Learned estimates of DFT results for known or invented materials (not calculations):

Er3PtC (space group Pm-3m)
functional: ML-r²SCAN
shear modulus μ: 58 GPa

Ta2NiTe10Mo2 (space group P3m1, No. 156)
functional: ML-r2SCAN+rVV10
shear modulus μ: 23 GPa

CaAg6AsPd4 (space group Pnma, No. 62)
functional: ML-r²SCAN
shear modulus μ: 29 GPa

Sc15Mn5Se2S6 (space group P4mm)
functional: ML-r2SCAN+rVV10
shear modulus μ: 53 GPa

ZnV2TiC2 (space group P63/mmc, No. 194)
functional: ML-r²SCAN
shear modulus μ: 119 GPa

SnCa2SiO4Br2 (space group P21/c, No. 14)
functional: ML-r2SCAN+rVV10
shear modulus μ: 21 GPa

Ni7Y2Ge2H3 (space group Pmn21, No. 31)
functional: ML-r²SCAN
shear modulus μ: 63 GPa

PdK2Br2Cl2 (space group Cmmm, No. 65)
functional: ML-r2SCAN+rVV10
shear modulus μ: 8 GPa